Neural-network predictions for real and hypothetical materials.

ML-HSE06 run on (0 1 0) HgV2O6 surface (No. 60), from the bulk band edges finished: ionization potential (IP) = 8.93 eV
ML-r²SCAN+rVV10 run on Cmcm NbB(001) on F-43m ScNiSb(110) (remark: this method failed a lab check) finished: work of separation per unit area = 2.88 J m⁻²
ML-HSE06 run on CsBH4 (No. 62) finished: estimated bandgap = 7.51 eV
ML-r2SCAN run on ScTi4Rh5 (C2/c) finished: room-temperature resistivity = 52 uOhm cm
ML-HSE06 + SOC run on AlxGa1−xP (x = 0.75)/InxGa1−xAs (x = 0.8125), pseudomorphic on InP(001) (remark: this method failed a lab check) finished: valence band step from In0.8125Ga0.1875As to Al0.75Ga0.25P = -0.55 eV
ML-HSE06 + SOC run on GaAs1−xSbx (x = 0.8125)/InAs1−xPx (x = 0.9375), pseudomorphic on GaAs(001) (remark: this method failed a lab check) finished: valence band step from InAs0.0625P0.9375 to GaAs0.1875Sb0.8125 = 1.19 eV
ML-HSE06 + SOC run on InxAl1−xAs (x = 0.75)/In0.5Ga0.5As0.5625Sb0.4375, pseudomorphic on AlP(001) (remark: this method failed a lab check) finished: valence band step from In0.5Ga0.5As0.5625Sb0.4375 to In0.75Al0.25As = -0.67 eV
ML-r2SCAN run on Mg2ZrCu (No. 139) finished: estimated bandgap = 0.00 eV
ML-r²SCAN+rVV10 run on BL (IO)2SO4 (remark: this method failed a lab check) finished: separation energy per unit area = 0.266 J m⁻²
ML-r²SCAN+D3 run on a-Ga24Te44Se32 (remark: a learned potential made the glass) finished: per-atom formation energy = -0.24 eV/atom
ML-PBEsol+U run on LiAl2RhS5 (No. 31) finished: low-frequency dielectric constant = 9.2
ML-r²SCAN+rVV10 run on a-Al0.45Si0.36Hf0.19O0.626N0.766 (remark: a learned potential made the glass) finished: E = 179 GPa